Sc₂InAs₃S₉ (Cmce), Cu_As | ML-hybrid DFT (HSE06) (remark: further charges may be stable) | (0/−) charge transition level above the VBM: 0.5 eV
SrAl₂Si₂C₄ (P4/m), B_C | ML-hybrid DFT (HSE06) (remark: further charges may be stable) | (0/−) charge transition level above the VBM: 0.6 eV
Cu2ZnGeS4 (Pmn21), As on S's site | ML-DD-RSH-CAM (remark: further charges may be stable) | (0/−) charge transition level above the VBM: 1.3 eV
ZnSnSbAs (Cc), Ga_Zn | ML-r²SCAN+rVV10 with HSE06 band edges (remark: further charges may be stable) | (0/−) charge transition level above the VBM: 0.7 eV